Estimated by a model fitted to DFT

Within ML-predicted HSE06, a complex of a calcium atom occupying an aluminum site and interstitial lithium in alpha-Al2O3 (R-3c) is found to have a binding energy (positive if they attract) (Fermi level at the valence band's top) of -0.19 eV.
La interstitial in the +3 charge state in Sc2O3 (Ia-3) (bixbyite) was studied in ML-predicted HSE06, where its migration barrier equals 2.28 eV.
Within surrogate HSE06, manganese migration by the interstitial mechanism in Ge (Fd-3m) (diamond-cubic, charge +1) is found to have a long-range migration barrier of 0.37 eV.
Sn on Y's site next to interstitial Na in C-type Y2O3 was studied in ML-estimated HSE06 (remark: shallow levels aren't counted), where its transition level for -1/-2 relative to the VBM equals 5.19 eV.
Within ML-estimated HSE06, the 1NN complex of the As_S substitutional defect with Re on the W sublattice in bulk 2H-WS2 is found to have a binding energy (attraction positive) for As_S(-1) + Re_W(+1) → As_S–Re_W(0) of 0.67 eV.
Within ML-estimated HSE06, the As_Hf-In_Hf complex in HfZrO4 (Pc) (an ordered alloy) (remark: shallow levels aren't counted) is found to have a CBM-referenced depth of ε(-2/-4) of 0.67 eV.
The Ca-on-C substitution directly beside a single As atom replacing C in cubic diamond (C) was studied in surrogate HSE06, where its binding energy (positive if they attract) (As_C(+1) + Ca_C(-2) → As_C–Ca_C(-1)) equals 2.23 eV.
One Mo atom in place of a host La atom immediately neighbouring Y at a site normally held by La in A-type La2O3 was studied in surrogate HSE06 (remark: shallow levels aren't counted), where its 0/-1 level, VBM-referenced equals 4.34 eV.
Within ML-HSE06, the nearest-neighbour configuration of a vacant Sn site and Mg occupying one Sn site in rutile SnO2 (P42/mnm) is found to have a binding energy for Mg_Sn(+1) + v_Sn(0) → Mg_Sn–v_Sn(+1) of 2.1 eV.
Within ML-predicted HSE06, an interstitial O atom and a single Lu atom replacing Al side by side in wurtzite AlN is found to have a binding energy (positive if they attract) (between neutral defects) of 0.61 eV.
One Na atom in an interstitial position and Ti substituting for Ga side by side in β-Ga2O3 (C2/m) was studied in surrogate HSE06 (remark: shallow levels aren't counted), where its energy of the +2/+1 transition above the valence band top equals 3.13 eV.
Within ML-predicted HSE06, Hf on Zr's site next to interstitial Cr in monoclinic ZrO2 (P21/c) (remark: shallow levels aren't counted) is found to have a location of ε(0/-1) above the valence band edge of 4.78 eV.
Within estimated r2SCAN, substitutional Ti on the Si sublattice diffusing with a Si vacancy in fluorite-type CoSi2 is found to have a migration energy of 1.96 eV.
Within ML-predicted HSE06, a complex of substitutional Hf on the Ga sublattice and an extra, interstitial H atom in zinc-blende GaAs (F-43m) is found to have a neutral complex dissociation energy of 1.74 eV.
Within ML-estimated HSE06, As on the O site paired with a Ge atom occupying a Si site in α-quartz SiO2 is found to have a pair binding energy for a Fermi level at the conduction band's bottom of 0.34 eV.
Within ML-HSE06, the Sc_Mo-Sc_Mo pair in bulk 2H-MoS2 is found to have an energy lowering upon pairing, Sc_Mo(-2) + Sc_Mo(-2) → Sc_Mo–Sc_Mo(-4) of -1.48 eV.